Machine-learning estimates (not first-principles results)

With ML-r2SCAN meta-GGA, we obtain for Pt5PdSe2 [I4/mmm] a plasma frequency of 3.25 eV.
With ML-HSE06 hybrid DFT, we obtain for Ca11Si4O19 [P2] an estimated band gap of 5.45 eV.
Calculations on TbZrInSi3S14 [P4/n] with ML-HSE06 hybrid DFT (remark: 4f levels left out) yield an estimated band gap of 2.47 eV.
With ML-r2SCAN+rVV10, we obtain for YTlNa$_2$Br$_6$ [R3, no. 146] a hole mass of 2.48 m_e.
Calculations on the (112) surface of NiPd3 [I4/mmm] with ML-DFT (PBEsol) yield a surface energy of 1.74 J/m2.
Calculations on the Al$_2$O$_3$(100) (C2/m)/CuBr(110) (F$\bar{4}$3m) heterojunction with ML-r2SCAN+rVV10 with HSE06 band edges yield a valence offset (film less substrate) of -2.01 eV.
With ML-r2SCAN meta-GGA, we obtain for Co$_{12}$Hg$_6$Ag [R$\bar{3}$, no. 148] an energy of formation of 0.26 eV/atom.
With ML-r2SCAN meta-GGA, we obtain for amorphous 62.7SiO$_2$-20.5Sc$_2$O$_3$-16.9MgO (mol%) (remark: a learned potential made the glass) an estimated gap with tail states of 4.30 eV.
Calculations on a-Tm$_{0.7}$Sc$_{0.3}$O$_{1.29}$N$_{0.14}$/monolayer WSe$_2$ with ML-r2SCAN with hybrid band edges (remark: a learned potential made the glass; this method failed a lab check; 4f levels left out) yield an electron barrier of 2.55 eV.
Calculations on Sr$_6$BiMnB$_6$O$_{18}$ [P$\bar{1}$, no. 2] with ML-r2SCAN+U and HSE06 yield a static permittivity of 11.6.
With ML-r2SCAN meta-GGA, we obtain for Y$_{20}$In$_3$Sn$_3$As$_3$Pb$_3$ [I$\bar{4}$, no. 82] an energy of formation of -0.84 eV/atom.
With ML-r2SCAN+rVV10, we obtain for amorphous Ti46La44Si10 oxide (remark: a learned potential made the glass) a Young's modulus of 93 GPa.
With ML-r2SCAN+rVV10, we obtain for CuRbPS$_4$(100) surface [Pnma, no. 62] an ionization energy of 4.85 eV.
With ML-r2SCAN meta-GGA, we obtain for Al$_2$CaS$_2$O$_2$ [C2/c, no. 15] a bulk modulus of 67 GPa.
Calculations on B-site Ge (Ge$_\text{B}$) in GaCu$_2$BS$_4$ [P4/m, no. 83] with an ML model of the study of a defect (r2SCAN, against HSE06's band edges, with one trapped carrier's self-interaction removed) (remark: further charges may be stable) yield a defect's formation energy in mid-gap, under the growth that favours it of 1.36 eV.
With ML-r2SCAN+rVV10, we obtain for Ti$_3$Se$_4$(11$\bar{2}$0) (P6$_3$/m) grown on Si(110) (Fd$\bar{3}$m), coincidence cell 3 (remark: this method failed a lab check) a work of separation of 1.28 J/m².